Learned estimates of DFT results for known or invented materials.

Cs2PbTe2 [P-1] by ML-r2SCAN → hole eff. mass 3.3 m_e
MgZn(SeO₃)₂ [P2₁/c, no. 14] by ML-r2SCAN → hole eff. mass 3.8 m_e
Cs₃NaCu₂P₂ [Pm, no. 6] by ML-r²SCAN+rVV10 → hole eff. mass 1.60 m_e
MnSbGeO₆ [P4₂nm, no. 102] by ML-r²SCAN+U → hole eff. mass 3.6 m_e
ErScO₃ [P-31m, no. 162] by ML-r²SCAN+rVV10, averaged at 300 K → average effective mass of holes 1.59 m_e
CuGa₂Cl₈ [P2₁/c, no. 14] by ML-r²SCAN+U+rVV10 → hole eff. mass 12.2 m_e
SrGeOSe [Pnma] by ML-r²SCAN+rVV10 → hole eff. mass 1.06 m_e
FrCs₃Zn₈F₂₀ [I2₁3, no. 199] by ML-r2SCAN → hole eff. mass 4.0 m_e
Pb(HF₂)₂ [Fddd, no. 70] by ML-r2SCAN → hole eff. mass 2.27 m_e
Th(NBr₃)₂(BrH)₂·2H₂O [C2/c, no. 15] by ML-r²SCAN+rVV10 → hole eff. mass 4.8 m_e
Ba2U2SnBi2O15 [Cm] by ML-r2SCAN → hole eff. mass 3.8 m_e
K₂Cr₂TiSe₆ [C2/m, no. 12] by ML-r²SCAN+rVV10 → hole eff. mass 0.78 m_e
ordered K₀.₈Li₀.₂Br [P-1, no. 2] by ML-r²SCAN+rVV10 → hole eff. mass 4.7 m_e
Ba₃Al₂MoO₉ [P6₃/mmc, no. 194] by ML-r²SCAN+U → hole eff. mass 2.47 m_e
CaCuF₆·2H₂O [P2₁/c, no. 14] by ML-r2SCAN → hole eff. mass 28.7 m_e
K₄HfTiAg₄Te₈ [P-1, no. 2] by ML-r²SCAN+rVV10 → hole eff. mass 0.75 m_e
Ho₂TeS₂ [Aem2, no. 39] by ML-r²SCAN+rVV10 → hole eff. mass 0.52 m_e
MgCN₂ [I-42d, no. 122] by ML-HSE06 with spin-orbit coupling where it matters, averaged at 300 K, over all directions → direction-averaged hole mass from HSE06 2.60 m_e
CdPb₂I₃ [P-3m1, no. 164] by ML-r²SCAN+rVV10 → hole eff. mass 0.56 m_e
Mn₂Nb₂O₇ [P2₁/c, no. 14] by ML-r²SCAN+U → hole eff. mass 8.1 m_e
Ca5La2O8 [Immm] by ML-r2SCAN → hole eff. mass 1.81 m_e
CsTaWN₄ [R-3m, no. 166] by ML-r²SCAN+rVV10 → hole eff. mass 1.09 m_e
Bi₂MnHfS₆ [Pbcn, no. 60] by ML-r²SCAN+rVV10 → hole eff. mass 2.47 m_e
Ca₉Zn₆Si₄As₅P₆ [P4/n, no. 85] by ML-r2SCAN → hole eff. mass 0.79 m_e
SrZnOS [Pnma, no. 62] by ML-r2SCAN → hole eff. mass 1.07 m_e
C15H9VO4S [P-1] by ML-r²SCAN+rVV10 → hole eff. mass 11.6 m_e
FrK₃Cr₄Sb₁₂As₂ [P2₁/c, no. 14] by ML-r²SCAN+rVV10 → hole eff. mass 1.33 m_e
PrAlO₃ [R-3m, no. 166] by ML-r2SCAN → hole eff. mass 1.58 m_e
Ba₃Al₂TiSi₃O₁₃F₂ [P-1, no. 2] by ML-r2SCAN → hole eff. mass 7.1 m_e
K₃SmAs₂S₈ [C2/c, no. 15] by ML-r²SCAN+rVV10 → hole eff. mass 1.53 m_e
Cs₂Fe₃H₁₀N₅F₄ [P2₁/m, no. 11] by ML-r2SCAN → hole eff. mass 8.7 m_e
Ra₆V₆Ga₂Pd₃O₂₆ [P1, no. 1] by ML-r2SCAN → hole eff. mass 16.2 m_e